Surrogate-model predictions

{"compound": "fcc Ni(110)/hexagonal CdS(11-20) interface", "method": "ML-predicted r2SCAN+rVV10", "remark": "this method failed a lab check: work of separation", "work of separation [J m⁻²]": 2}